# ML estimates for real and hypothetical materials (not calculations)

ML-r2SCAN+rVV10 gives Ag2HfK2S4 [Cm] a heat of formation of -1.17 eV per atom.

ML-r²SCAN predicts that N2OS2Y4 [Amm2] has a heat of formation of -2.50 eV per atom.

ML-r2SCAN+rVV10 gives AlCl6In3 [Cmc2_1] a heat of formation of -1.32 eV per atom.

ML-r²SCAN gives VZr15N16 [Im-3m] a heat of formation of -1.91 eV per atom.